Calculated results with some random noise added

monoclinic HfO2, Al_Hf substitution paired with substitutional Mg on the Hf sublattice; approximate HSE06 (remark: the host may rearrange around Al_Hf–Mg_Hf(0)); binding energy for Al_Hf(0) + Mg_Hf(0) → Al_Hf–Mg_Hf(0): 1.02 eV
c-Si, complex of a Te atom occupying a Si site and substitutional Zn on the Si sublattice; approximate HSE06; binding energy (positive if they attract) (Te_Si(+2) + Zn_Si(-2) → Te_Si–Zn_Si(0)): 2.43 eV